At the ML-r2SCAN level, the (001) facet of FO3TlU (P21/m) shows a specific surface energy of 0.20 J m-2.
According to ML-r2SCAN, Bi8NO11 (Fmm2) has a Drude plasma energy ħΩ_p of 1.03 eV.
According to ML-r²SCAN+rVV10 with HSE06 band edges, a film of cubic BaF2(110) on trigonal Nd2O3(01-11), lattice match 2 (remark: 4f levels left out) has a ΔE_v (BaF2 relative to Nd2O3) of -3.42 eV.
At the ML-r²SCAN+rVV10 level, amorphous Si72W14Ga8Al6 oxide (remark: a learned potential made the glass) shows a mass density of 3.01 g cm⁻³.
At the ML-HSE06 with spin–orbit coupling level, In0.5625Ga0.4375As/In0.3125Al0.6875Sb on InP(001) (remark: this method failed a lab check) shows a ΔE_c (In0.3125Al0.6875Sb relative to In0.5625Ga0.4375As) of 0.86 eV.
At the ML-DD-RSH-CAM level, a H interstitial (H_i) in Mg2O8Ti3 (P63mc) (remark: further charges may be stable) shows a trap level E_t − E_v (0/+) of 4.60 eV.
At the ML-r²SCAN+rVV10 level, amorphous Sb69Ge17Ga14 oxide (remark: a learned potential made the glass) shows an energy of formation of -1.53 eV/atom.
According to ML-r²SCAN+rVV10, a Cu(001)/rutile-type MgF2(100) stack (remark: this method failed a lab check) has a separation work of 0.38 J m-2.
According to ML-HSE06 with spin–orbit coupling, the ZnTe/In0.1875Al0.1875Ga0.625As heterojunction on InP(001) (remark: this method failed a lab check) has a ΔE_c (In0.1875Al0.1875Ga0.625As relative to ZnTe) of -1.10 eV.
At the ML-r2SCAN level, HgMn5Te6 (C2/m) shows a formation energy per atom of -0.47 eV/atom.
According to ML-r²SCAN+rVV10, orthorhombic BaTiO3(100)/cubic Rb2O(110), lattice match 4 (remark: this method failed a lab check) has an ideal work of separation (W_sep) of 2.11 J m-2.
According to ML-r2SCAN, the (1-10) facet of Bi2O9Ti3 (P1) has a specific surface energy of 0.86 J m-2.
At the ML-r2SCAN level, the (111) facet of AlFePt2 (I4/mmm) shows a work function of 4.57 eV.
According to ML-r2SCAN, Fe–Al–B–C metallic glass (81 at.% Fe, 7 at.% Al, 5 at.% B and 7 at.% C) (remark: a learned potential made the glass) has an energy of formation of 0.10 eV/atom.
According to ML-r2SCAN, the (130) facet of weberite-type Na2O7Te2 has a specific surface energy of 1.14 J m-2.
At the ML-r2SCAN level, Ag3BeCd9Ga3S16 (Pm) shows a shear modulus of 18.7 GPa.